Surrogate-model predictions (not calculations)

Crystal; Symmetry; System; Theory; Remark; Change of net moment [μB]
MnHfTiO6; P42nm; neutral Hf vacancy, Hf-rich; ML-r2SCAN meta-GGA; -; 1.5
Mo₁₅O₁₉; P6₃/m, no. 176; neutral Mo monovacancy, molybdenum chemical potential at its upper limit; ML-r2SCAN meta-GGA; -; 0.0
PbCr(AsO₄)₂; C2/m, no. 12; neutral As monovacancy, arsenic chemical potential at its upper limit; ML-r2SCAN+U; -; 0.4
Ti₅GaSn₃; P6₃/mcm, no. 193; neutral Ti monovacancy, titanium chemical potential at its upper limit; ML-r2SCAN meta-GGA; -; 0.0
lutetium(III) selenide; P-1, no. 2; neutral Se monovacancy, selenium chemical potential at its upper limit; ML-r2SCAN+rVV10; -; 0.0
Na₆O₁₁; P-1, no. 2; neutral Na monovacancy, sodium chemical potential at its upper limit; ML-r2SCAN+U; -; 0.9
zinc thioaluminate; Fd-3m, no. 227; neutral S monovacancy, sulfur chemical potential at its upper limit; ML-r2SCAN meta-GGA; -; 0.0
Ce2VGa; Fm-3m; neutral Ga vacancy, Ga-rich; ML-r2SCAN meta-GGA; -; 0.1
CaVSi₃Ni₄O₁₃; P2/c, no. 13; neutral O monovacancy, oxygen chemical potential at its upper limit; ML-r2SCAN+U; -; 1.6
CsLi7Ge14I2O37; P3m1; neutral O vacancy, O-rich; ML-r2SCAN meta-GGA; -; 0.0
Al₄GeO₈; C2/m, no. 12; neutral Ge monovacancy, germanium chemical potential at its upper limit; ML-r2SCAN meta-GGA; -; 2.3
Ca5Hf2N6; C2/m; neutral Ca vacancy, Ca-rich; ML-r2SCAN meta-GGA; -; 1.1
MoH₇InAg₉; C2/c, no. 15; neutral H monovacancy, hydrogen chemical potential at its upper limit; ML-r2SCAN+rVV10; -; 0.1
ScAl₈Ga₃B₃CO₂₄; P-1, no. 2; neutral B monovacancy, boron chemical potential at its upper limit; ML-r2SCAN+U; -; 0.3
LaTi₈O₇; Cmmm, no. 65; neutral La monovacancy, lanthanum chemical potential at its upper limit; ML-r2SCAN meta-GGA; -; 0.0
ReRu₃O₈; Immm, no. 71; neutral O monovacancy, oxygen chemical potential at its upper limit; ML-r2SCAN meta-GGA; -; 0.0
BaNi₂(TaO₄)₂; Cm, no. 8; neutral Ta monovacancy, tantalum chemical potential at its upper limit; ML-r2SCAN+U; -; 1.0
Li2Ta4O11; R-3c; neutral Ta vacancy, Ta-rich; ML-r2SCAN meta-GGA; -; 1.0
Ba₃Sn₂B₆O₁₆; P-1, no. 2; neutral B monovacancy, boron chemical potential at its upper limit; ML-r2SCAN meta-GGA; -; 1.0
Cu₇Ru; Fm-3m, no. 225; neutral Ru monovacancy, ruthenium chemical potential at its upper limit; ML-r2SCAN meta-GGA; -; 0.0
PN; Fm-3m; neutral N vacancy, N-rich; ML-r2SCAN meta-GGA; -; 0.4
K₃TaSi₅O₁₄; Amm2, no. 38; neutral O monovacancy, oxygen chemical potential at its upper limit; ML-r2SCAN meta-GGA; -; 0.0
Ta₃Ru; Immm, no. 71; neutral Ta monovacancy, tantalum chemical potential at its upper limit; ML-r2SCAN meta-GGA; -; 0.0
ZnAu₂F₈; P2₁/c, no. 14; neutral Zn monovacancy, zinc chemical potential at its upper limit; ML-r2SCAN meta-GGA; -; 1.9
Ir₂Si; Pnma, no. 62; neutral Si monovacancy, silicon chemical potential at its upper limit; ML-r2SCAN meta-GGA; -; 0.0
Cs₂HgS₂; Pbam, no. 55; neutral Cs monovacancy, cesium chemical potential at its upper limit; ML-r2SCAN meta-GGA; -; 1.0
Hg₂SnSiAs₄; I-4, no. 82; neutral As monovacancy, arsenic chemical potential at its upper limit; ML-r2SCAN+rVV10; -; 0.0
BaNiN; Pnma, no. 62; neutral N monovacancy, nitrogen chemical potential at its upper limit; ML-r2SCAN meta-GGA; -; 0.0
PrO(OH); P2₁/m, no. 11; neutral H monovacancy, hydrogen chemical potential at its upper limit; ML-r2SCAN meta-GGA; 4f moments left out; 0.9
Mg15Fe; P-6m2; neutral Mg vacancy, Mg-rich; ML-r2SCAN meta-GGA; -; 0.0
TeS; P1, no. 1; neutral Te monovacancy, tellurium chemical potential at its upper limit; ML-r2SCAN+rVV10; -; 0.0
Sr2Cu2ThS5; C2/m; neutral Th vacancy, Th-rich; ML-r2SCAN meta-GGA; -; 0.9